Surrogate-model predictions

Compound, Theory, Remark, Result
YGa2(10-11) on an Er(0001) substrate, ML-estimated r2SCAN+rVV10, -, work per unit area to separate the interface into two free surfaces 2.52 J m-2
PtGeSe(010) on a Sr3As4(110) substrate, ML-estimated r2SCAN+rVV10, -, work per unit area to separate the interface into two free surfaces 0.99 J m-2
W(110) on B-ended Ta2B(001) (CuAl2 structure), ML-estimated r2SCAN+rVV10, "this method has passed no lab check, and failed one on pairs that react", reversible work per unit area to separate the interface into two free surfaces 5.98 J m-2
AuSn(0001) on an Ag(100) substrate, ML-estimated r2SCAN+rVV10, -, work per unit area to separate the interface into two free surfaces 1.91 J m-2
tetragonal BaTiO3(110) on a Ba3As2O8(01-12) substrate, ML-estimated r2SCAN+rVV10, -, work per unit area to separate the interface into two free surfaces 1.24 J m-2
P42/mnm MoO2(101) on Pnna SnWO4(010), ML-estimated r2SCAN+rVV10, this method failed a lab check: work of separation, work per unit area to separate the interface into two free surfaces 1.21 J m-2
P63mc GaN(11-20) on R-3c Al6Ge5(10-11), ML-estimated r2SCAN+rVV10, -, work per unit area to separate the interface into two free surfaces 2.23 J m-2
Mo2B(001) on an ErMg(110) substrate, ML-estimated r2SCAN+rVV10, -, work per unit area to separate the interface into two free surfaces 3.49 J m-2